1. rhombohedral I1 Ni3 O6 (space group R$\bar{3}$, No. 148): ML-r²SCAN hole eff. mass (ab plane) 5.6 mₑ
2. hexagonal Mg1 S3 Te1 (space group P6$_{3}$, No. 173): ML-r2SCAN+rVV10 C33 39 GPa
3. La2Pd5Sc12 (space group R-3m): ML-r²SCAN spectral reflectance R(λ) at 450 nm 48.3 %
4. Cr3AsC (space group I4/mcm): ML-r²SCAN width of the hyperbolic region 0.000 eV